ZrPdSb (Pnma) by ML-DFT (r2SCAN) → resistivity × MFP along the best axis 22.5 ×10⁻¹⁶ Ω m²
Hf4Ga2CN (P-6) by ML-DFT (r2SCAN) → resistivity × MFP along the best axis 14.6 ×10⁻¹⁶ Ω m²
PdMg2Sn4 (Immm) by ML-DFT (r2SCAN) → resistivity × MFP along the best axis 11.4 ×10⁻¹⁶ Ω m²
ScHf2Al9 (P4/mmm) by ML-DFT (r2SCAN) → resistivity × MFP along the best axis 11.6 ×10⁻¹⁶ Ω m²
Au8Ir2Sn (Immm) by ML-DFT (r2SCAN) → resistivity × MFP along the best axis 12.3 ×10⁻¹⁶ Ω m²
Ba2Zn2Ga3SnRh2 (Pccm) by ML-DFT (r2SCAN) → resistivity × MFP along the best axis 16.6 ×10⁻¹⁶ Ω m²
Ta8ZnIr7 (P-3m1) by ML-DFT (r2SCAN) → resistivity × MFP along the best axis 9.9 ×10⁻¹⁶ Ω m²
ZrAl2Rh6 (P6/mmm) by ML-DFT (r2SCAN) → resistivity × MFP along the best axis 10.0 ×10⁻¹⁶ Ω m²